an ML model of a learned potential gives amorphous gallium-arsenic-tellurium-selenium (11 at.% Ga, 19 at.% As, 26 at.% Te and 44 at.% Se) a specific mass of 4.82 g/cm^3.
an ML model of a learned potential gives amorphous germanium-arsenic-tellurium (48 at.% Ge, 11 at.% As and 41 at.% Te) a specific mass of 5.28 g/cm^3.
an ML model of a learned potential gives a-Si18.4La14.1Sr4.7Y2O51.8N9.1 a specific mass of 4.52 g/cm^3.
an ML model of a learned potential predicts that amorphous Ge16As14Si19Te44Se7 has a specific mass of 4.56 g/cm^3.